These calculated values have been blurred a little, so none is exact

Q: What does approximate DFT-HSE06 give for a pair made of a substitutional gallium dopant and a substitutional bismuth dopant in diamond cubic Si?
A: The Eb (Fermi energy at the valence band edge, positive if bound) is 0.61 eV.

Q: What does approximate DFT-HSE06 give for a pair made of a magnesium atom occupying a zirconium lattice site and a fluorine atom occupying an oxygen lattice site in monoclinic ZrO2 (remark: the host may rearrange around F_O–Mg_Zr(+1))?
A: The Eb ((F_O–Mg_Zr)^{+} from F_O^{+} + Mg_Zr^{0}, positive if bound) is 0.71 eV.